# Machine-learning estimates for possibly hypothetical materials

We ran ML-HSE06 hybrid DFT on K2LiAsS4 (Fddd) and found that its predicted VBM–CBM gap is 3.08 eV.

When Be5Se6 (R-3m) is calculated with ML-HSE06 hybrid DFT, the predicted VBM–CBM gap is 1.44 eV.